Learned estimates of DFT results for materials that may not exist

Calculations on silicon on the tellurium site in Mg₂₉SeTe₃₅Zn₇ (space group R3m) with an ML model of the study of a defect (r2SCAN+rVV10, against HSE06's band edges) (remark: further charges may be stable) yield a defect formation energy at mid-gap under the most favorable growth conditions of 3.00 eV. Calculations on molybdenum on the phosphorus site in AlGeP (space group P3m1) (in the growth environment that most promotes this defect) with ML-r2SCAN with HSE06 band edges (remark: further charges may be stable) yield a defect formation energy E^f for a mid-gap Fermi level of 3.23 eV. Calculations on Zn on Ta's site in CsTa6TlO12 (space group P63/mcm) (in the growth that favours it most) with ML-r2SCAN with HSE06 band edges (remark: further charges may be stable) yield a defect formation energy E^f for a mid-gap Fermi level of 1.89 eV. With an ML model of the study of a defect (r2SCAN+rVV10, against HSE06's band edges), we obtain for interstitial F in Ag2CdGeTe3Se (space group Cm) (remark: further charges may be stable) a defect formation energy at mid-gap under the most favorable growth conditions of 0.87 eV. With ML-r2SCAN with HSE06 band edges, we obtain for iodine on the oxygen site in X1-erbium monosilicate (in the growth environment that most promotes this defect) (remark: further charges may be stable) a defect formation energy E^f for a mid-gap Fermi level of 2.70 eV. Calculations on Mn on Ni's site in Ni2GeTeS2 (space group Imm2) with an ML model of the study of a defect (r2SCAN, against HSE06's band edges) (remark: further charges may be stable) yield a defect formation energy at mid-gap under the most favorable growth conditions of 0.36 eV. Calculations on potassium on the titanium site in K₄O₄Ti (space group P4̄2₁c) (in the growth environment that most promotes this defect) with ML-r2SCAN with HSE06 band edges (remark: further charges may be stable) yield a defect formation energy E^f for a mid-gap Fermi level of 2.19 eV. Calculations on nitrogen on the sulfur site in BaLa₂S₅Zn (space group I4/mcm) (in the growth environment that most promotes this defect) with ML-r2SCAN with HSE06 band edges (remark: further charges may be stable) yield a defect formation energy E^f for a mid-gap Fermi level of 2.26 eV. Calculations on Co on Cu's site in Sm3Cu3Sb4 (space group I-43d) with an ML model of the study of a defect (r2SCAN, against HSE06's band edges) (remark: further charges may be stable) yield a defect formation energy at mid-gap under the most favorable growth conditions of 0.66 eV. Calculations on lithium on the cadmium site in BeCd₂Ge₄Se₁₂ (space group C2) (in the growth environment that most promotes this defect) with ML-r2SCAN+rVV10 with HSE06 band edges (remark: further charges may be stable) yield a defect formation energy E^f for a mid-gap Fermi level of 0.18 eV. Calculations on nitrogen on the phosphorus site in iridium triphosphide (IrP₃) (space group Im3̄) (in the growth environment that most promotes this defect) with ML-r2SCAN with HSE06 band edges (remark: further charges may be stable) yield a defect formation energy E^f for a mid-gap Fermi level of 2.81 eV. With ML-r2SCAN with HSE06 band edges, we obtain for a beryllium self-interstitial in Be₂K₂O₅Rb₄ (space group P4₂/mnm) (in the growth environment that most promotes this defect) (remark: further charges may be stable) a defect formation energy E^f for a mid-gap Fermi level of 2.07 eV. Calculations on calcium on the yttrium site in PSe₄Y (space group P2₁/c) (in the growth environment that most promotes this defect) with ML-r2SCAN+rVV10 with HSE06 band edges (remark: further charges may be stable) yield a defect formation energy E^f for a mid-gap Fermi level of 0.44 eV. With ML-r2SCAN with HSE06 band edges, we obtain for a vacancy on the oxygen sublattice in HfLaO₇PaPb (space group R3) (in the growth environment that most promotes this defect) (remark: further charges may be stable) a defect formation energy E^f for a mid-gap Fermi level of 1.74 eV. Calculations on tungsten on the vanadium site in O₇TiV₂ (space group Pa3̄) with an ML model of the study of a defect (r2SCAN, against HSE06's band edges) (remark: further charges may be stable) yield a defect formation energy at mid-gap under the most favorable growth conditions of -0.75 eV. Calculations on an oxygen self-interstitial in O₉Sr₄Ta₂ (space group P2₁/c) (in the growth environment that most promotes this defect) with ML-r2SCAN with HSE06 band edges (remark: further charges may be stable) yield a defect formation energy E^f for a mid-gap Fermi level of 1.22 eV. With ML-r2SCAN with HSE06 band edges, we obtain for sulfur on the phosphorus site in P₁₄SnZn (space group Pnma) (in the growth environment that most promotes this defect) (remark: further charges may be stable) a defect formation energy E^f for a mid-gap Fermi level of 0.90 eV. With ML-r2SCAN+rVV10 with HSE06 band edges, we obtain for praseodymium on the technetium site in FO₃PTc (space group P2₁/c) (in the growth environment that most promotes this defect) (remark: further charges may be stable) a defect formation energy E^f for a mid-gap Fermi level of 3.57 eV. Calculations on interstitial H in HgZn2Te3 (space group Cc) with an ML model of the study of a defect (r2SCAN+rVV10, against HSE06's band edges) (remark: further charges may be stable) yield a defect formation energy at mid-gap under the most favorable growth conditions of 1.93 eV. Calculations on an interstitial silver atom in Cd₄S₃Se (space group Pmn2₁) with an ML model of the study of a defect (r2SCAN, against HSE06's band edges) (remark: further charges may be stable) yield a defect formation energy at mid-gap under the most favorable growth conditions of 0.68 eV. With ML-r2SCAN+rVV10 with HSE06 band edges, we obtain for interstitial K in GaIn2Sb3 (space group Cc) (in the growth that favours it most) (remark: further charges may be stable) a defect formation energy E^f for a mid-gap Fermi level of 1.58 eV. With ML-r2SCAN+rVV10 with HSE06 band edges, we obtain for cesium on the selenium site in BaCs₂Se₅Ti (space group P2₁2₁2₁) (in the growth environment that most promotes this defect) (remark: further charges may be stable) a defect formation energy E^f for a mid-gap Fermi level of 2.28 eV. With ML-r2SCAN with HSE06 band edges, we obtain for antimony on the selenium site in silver hexaselenohypodiphosphate (Ag₂PSe₃) (space group P2₁2₁2₁) (in the growth environment that most promotes this defect) (remark: further charges may be stable) a defect formation energy E^f for a mid-gap Fermi level of 1.33 eV. Calculations on nitrogen on the antimony site in InO₆SbZr (space group P2₁/c) (in the growth environment that most promotes this defect) with ML-r2SCAN with HSE06 band edges (remark: further charges may be stable) yield a defect formation energy E^f for a mid-gap Fermi level of 7.01 eV. With an ML model of the study of a defect (r2SCAN, against HSE06's band edges), we obtain for an interstitial hydrogen atom in Ag₂As₂Bi₂MgSe (space group Pnma) (remark: further charges may be stable) a defect formation energy at mid-gap under the most favorable growth conditions of 1.41 eV. With ML-r2SCAN with HSE06 band edges, we obtain for carbon on the tellurium site in Cu₂MoTe₄ (space group I4̄2m) (in the growth environment that most promotes this defect) (remark: further charges may be stable) a defect formation energy E^f for a mid-gap Fermi level of 3.84 eV. With ML-r2SCAN with HSE06 band edges, we obtain for hafnium on the zirconium site in O₉Pb₃Ti₂Zr (space group Cm) (in the growth environment that most promotes this defect) (remark: further charges may be stable) a defect formation energy E^f for a mid-gap Fermi level of -0.06 eV. Calculations on O on N's site in Rh11O15N (space group P1) (in the growth that favours it most) with ML-r2SCAN with HSE06 band edges (remark: further charges may be stable) yield a defect formation energy E^f for a mid-gap Fermi level of 0.34 eV. With ML-r2SCAN with HSE06 band edges, we obtain for selenium on the chlorine site in ClHg₂P₃ (space group C2/c) (in the growth environment that most promotes this defect) (remark: further charges may be stable) a defect formation energy E^f for a mid-gap Fermi level of 0.59 eV. Calculations on an interstitial hydrogen atom in Ge₅Si₁₁ (space group Cm) (in the growth environment that most promotes this defect) with ML-r2SCAN with HSE06 band edges (remark: further charges may be stable) yield a defect formation energy E^f for a mid-gap Fermi level of 2.15 eV. Calculations on Co on C's site in C6O2F4 (space group P21/c) with an ML model of the study of a defect (r2SCAN+rVV10, against HSE06's band edges) (remark: further charges may be stable) yield a defect formation energy at mid-gap under the most favorable growth conditions of 3.34 eV. Calculations on a vacancy on the selenium sublattice in Hf₂S₆Se (space group C2/m) (in the growth environment that most promotes this defect) with ML-r2SCAN+rVV10 with HSE06 band edges (remark: further charges may be stable) yield a defect formation energy E^f for a mid-gap Fermi level of 1.66 eV.